Surrogate-model predictions for materials that may not exist:

## triclinic C7H10AgFN2O4 in P-1
ML-r²SCAN+rVV10 results
effective hole mass for density of states calculations: 9.3 m₀

## orthorhombic CaNi4Si in Cmmm
ML-r²SCAN results
C13: 99 GPa

## ScAgTe2 in P-421m
ML-r²SCAN+rVV10 results
vibrational energy at 0 K: 21.0 meV per atom

## trigonal LaMo4WN6 in P-3m1
ML-r²SCAN results
imaginary part of the dielectric constant at a wavelength of 633 nm: 17.3

## monoclinic Sc5Au2In5 in C2/m
ML-r²SCAN results
lowest bare plasma energy over all polarisations: 2.28 eV

## Ti4NbRu3 in Pmmm
ML-r²SCAN results
interband ε2 at 3 eV: 25.2

## monoclinic Ba6Ga4Sn3Pt in P21/c
ML-r²SCAN results
volume-specific absorption cross-section σ_abs/V of a small sphere in H₂O (700–1350 nm): 4.94 μm²/μm³

## La5Ga2Ge5 in C2/m
ML-r²SCAN results
total solar absorptance of an opaque surface: 47.4 %